At the ML-PBEsol + spin-orbit coupling level, Ca$_{4}$Rh$_{2}$Ag [I4/mmm, tetragonal] shows an electron-phonon resistivity at 300 K of 18.2 uOhm cm.